Approximate values: calculated results with some random noise added.

Result for the V(O)–Hf(Y) center in bixbyite Y2O3, approximate r2SCAN level, lowest energy found relative to the nearest pair (charge +3, 4.5 Å apart): about 0.07 eV.
Applied to the Sn(In)–Si(In) center in bixbyite In2O3 (Ia-3, no. 206), approximate r2SCAN gives the lowest energy found relative to the nearest pair (charge +2, 5.08 Å apart) as 0.06 eV.
Approximate r2SCAN lowest energy found relative to the nearest pair (charge 0, 4.24 Å apart) for the K(Sn)–F(O) center in alpha-SnO (P4/nmm, no. 129): 0.62 eV.
If you need the lowest energy found relative to the nearest pair (charge -3, 4.94 Å apart) for the C(O)–Al(Zr) center in monoclinic ZrO2 (P21/c, no. 14), approximate r2SCAN gives -0.04 eV.
